Machine-learning estimates, not calculations

Task: estimate the ML-predicted r2SCAN+rVV10 result for cubic dysprosium oxide (110) with an orthorhombic hafnium monosilicide (210) overlayer (remark: this method failed a lab check: work of separation).
Answer: work of separation 1.37 J/m²

Q: What does ML-predicted r2SCAN+rVV10 give for Pbam Y4C5(100) on Fd-3m ZrMo2(100)?
A: The work of separation is 2.42 J/m².

Task: estimate the ML-predicted r2SCAN+rVV10 result for tetragonal thorium silicate (100) with a tetragonal tin dioxide (100) overlayer.
Answer: work of separation 1.02 J/m²

Q: What does ML-predicted r2SCAN+rVV10 give for cubic cadmium selenide (100) with an orthorhombic CaPtO$_3$(011) overlayer?
A: The work of separation is 1.18 J/m².

Q: What does ML-predicted r2SCAN+rVV10 give for orthorhombic vanadium monoboride (010) with a tetragonal Ti$_5$Si$_4$(101) overlayer?
A: The work of separation is 4.83 J/m².

Task: estimate the ML-predicted r2SCAN+rVV10 result for hexagonal LaZn$_5$(0001) with a cubic NdCd(100) overlayer.
Answer: work of separation 2.5 J/m²

Q: What does ML-predicted r2SCAN+rVV10 give for monoclinic yttrium tantalate (010) with a silicon carbide (110) (F$\bar{4}$3m) overlayer?
A: The work of separation is 1.61 J/m².

Task: estimate the ML-predicted r2SCAN+rVV10 result for the niobium pentoxide (110)–iridium(001) interface (remark: this method failed a lab check: a work of adhesion's change between two substrates).
Answer: work of separation 1.39 J/m²

Task: estimate the ML-predicted r2SCAN+rVV10 result for monoclinic magnesium metavanadate (001) with a hexagonal YCu$_5$(10$\bar{1}$0) overlayer (remark: this method failed a lab check: work of separation).
Answer: work of separation 2.11 J/m²

Task: estimate the ML-predicted r2SCAN+rVV10 result for P63/mmc V2GaC(10-10) on I4/mmm BaO2(110) (remark: this method failed a lab check: work of separation).
Answer: work of separation 0.45 J/m²

Task: estimate the ML-predicted r2SCAN+rVV10 result for cubic LaZn(100) with a rhombohedral molybdenum diboride (10$\bar{1}$4) overlayer.
Answer: work of separation 3.15 J/m²

Q: What does ML-predicted r2SCAN+rVV10 give for P-6m2 WC(10-10) on P63/mmc Dy(10-10)?
A: The work of separation is 4.01 J/m².

Q: What does ML-predicted r2SCAN+rVV10 give for tetragonal Ca$_4$Bi$_2$O(001) with a cubic yttrium antimonide (100) overlayer (remark: this method failed a lab check: work of separation)?
A: The work of separation is 0.48 J/m².

Task: estimate the ML-predicted r2SCAN+rVV10 result for P63/mmc Ta2AlC(0001) on Fm-3m ErSb(100).
Answer: work of separation 2.64 J/m²

Q: What does ML-predicted r2SCAN+rVV10 give for tetragonal zinc antimonate (100) with a cubic sodium hydride (100) overlayer?
A: The work of separation is 0.67 J/m².

Task: estimate the ML-predicted r2SCAN+rVV10 result for cubic aluminum antimonide (100) with a hexagonal titanium diboride (0001) overlayer (remark: this method failed a lab check: work of separation).
Answer: work of separation 3.16 J/m²

Q: What does ML-predicted r2SCAN+rVV10 give for trigonal magnesium chloride (0001) with a cubic beryllium selenide (111)A overlayer?
A: The work of separation is 0.25 J/m².

Task: estimate the ML-predicted r2SCAN+rVV10 result for tetragonal zinc fluoride (100) with an orthorhombic Na$_2$PtO$_2$(010) overlayer.
Answer: work of separation 1.09 J/m²

Task: estimate the ML-predicted r2SCAN+rVV10 result for cubic zinc aluminate (110) with an orthorhombic lanthanum ferrite (100) overlayer.
Answer: work of separation 3.09 J/m²

Q: What does ML-predicted r2SCAN+rVV10 give for cubic Cu$_{15}$Si$_4$(100) with a cubic V$_3$Sn(100) overlayer?
A: The work of separation is 3.37 J/m².

Q: What does ML-predicted r2SCAN+rVV10 give for silica(001) (I$\bar{4}$2d) with a tetragonal indium bismuthide (001) overlayer (remark: this method failed a lab check: work of separation)?
A: The work of separation is 0.96 J/m².

Q: What does ML-predicted r2SCAN+rVV10 give for hexagonal indium nitride (11$\bar{2}$0) with a rhombohedral RbSmO$_2$(0001) overlayer?
A: The work of separation is 0.53 J/m².

Q: What does ML-predicted r2SCAN+rVV10 give for orthorhombic zirconium disilicide (021) with a cubic LaZn(110) overlayer?
A: The work of separation is 2.6 J/m².

Task: estimate the ML-predicted r2SCAN+rVV10 result for orthorhombic zirconium monogermanide (110) with a cubic radium(100) overlayer.
Answer: work of separation 1.37 J/m²

Task: estimate the ML-predicted r2SCAN+rVV10 result for F-43m CuI(110) on P4mm BaTiO3(210).
Answer: work of separation 0.56 J/m²

Task: estimate the ML-predicted r2SCAN+rVV10 result for Fm-3m Ag(110) on P4/nmm PbClF(001) (remark: this method failed a lab check: work of separation).
Answer: work of separation 0.45 J/m²

Task: estimate the ML-predicted r2SCAN+rVV10 result for hexagonal Ti$_2$AlC(0001) with an orthorhombic copper diselenide (101) overlayer.
Answer: work of separation 4.49 J/m²

Task: estimate the ML-predicted r2SCAN+rVV10 result for Pm-3m ZrRh3(100) on I-4 ZnAl2Se4(100) (remark: this method failed a lab check: work of separation).
Answer: work of separation 2.22 J/m²

Q: What does ML-predicted r2SCAN+rVV10 give for cubic TiRu(100) with a tetragonal iridium oxide (100) overlayer?
A: The work of separation is 6.11 J/m².

Q: What does ML-predicted r2SCAN+rVV10 give for cubic nickel disilicide (110) with a cubic PrCd(110) overlayer?
A: The work of separation is 2.73 J/m².

Q: What does ML-predicted r2SCAN+rVV10 give for cubic silver(100) with a tetragonal BaNb$_4$O$_6$(100) overlayer?
A: The work of separation is 2.06 J/m².

Task: estimate the ML-predicted r2SCAN+rVV10 result for cubic sodium selenide (110) with a cubic V$_3$Ge(110) overlayer (remark: this method failed a lab check: work of separation).
Answer: work of separation 1.49 J/m²